Rough figures, taken from calculations and perturbed at random.

Based on approximate HSE06, the binding energy for neutral pair from neutral constituents (isolated defects minus complex) for V$_\text{Ge}$–C$_\text{Ge}$ in germanium (Ge) is estimated at 0.34 eV.
We consider interstitial lithium at the interface of GaAs grown on (001)-oriented germanium (sheet concentration of 0.78×10¹⁴ atoms/cm²), for which the approximate r2SCAN E$_{seg}$ (from bulk Ge) is -0.18 eV.
Density functional theory with approximate r2SCAN puts the energy of an interstitial in bulk Si relative to the main interface site for interstitial copper at the interface of Si$_{0.5}$Ge$_{0.5}$ grown on (111)-oriented silicon (sheet concentration of 1.95×10¹⁴ atoms/cm²) (remark: another sort of site lies lower; the alloy is an ordered stand-in) at -0.05 eV.
Question: For orthorhombic BaI$_{2}$(100) covered by orthorhombic Ta$_{3}$N$_{5}$(110), what is the CBM of Ta$_{3}$N$_{5}$ relative to BaI$_{2}$ in approximate r²SCAN+rVV10 with HSE06 band edges? Answer: -1.06 eV.
The approximate r2SCAN data give the segregation energy from bulk GaN for an interstitial copper atom at the interface of In$_{0.25}$Ga$_{0.75}$N grown on (0001)-oriented GaN (sheet concentration of 2.85×10¹⁴ atoms/cm²) as -0.41 eV.
Method: approximate HSE06 with spin–orbit coupling; property: CBM of In$_{0.125}$Al$_{0.875}$P$_{0.6875}$Sb$_{0.3125}$ relative to In$_{0.25}$Al$_{0.75}$P; structure: an InAlP (In fraction 0.25)/In$_{0.125}$Al$_{0.875}$P$_{0.6875}$Sb$_{0.3125}$ heterostructure on a (110) GaAs substrate; value: about -0.03 eV.
For the migration barrier E$_{m}$ in the [0 1 0] direction for gallium interstitial migration in θ-aluminium oxide (C2/m, singly positive), the approximate r2SCAN value is 0.3 eV.
